crystal	method	interface energy [J/m²]
film of Pd3Pb on Ga2AsP (110)	ML-r²SCAN	0.3
film of Nb3Pt on c-BN (001)	ML-r²SCAN	3.4
film of Ni2Ge on AlGaSb2 (110)	ML-r²SCAN	0.7
film of Sc5Sn3 on InGaP2 (001)	ML-r²SCAN	-1.0
film of CaAg on ZnTe (110)	ML-r²SCAN	-1.7
film of RhPb on InAlAs2 (001)	ML-r²SCAN	0.5
film of Pt3In on β-Ga2O3 (010)	ML-r²SCAN	1.6
MoN on GaSb(001)	ML-r²SCAN	-2.4
film of TaB2 on O-terminated diamond (110)	ML-r²SCAN	-2.1
film of HfSi on InP (100)	ML-r²SCAN	0.6
film of PtGe2 on GaP (100)	ML-r²SCAN	0.8
film of MoPt2Si3 on 6H-SiC (0001)	ML-r²SCAN	1.4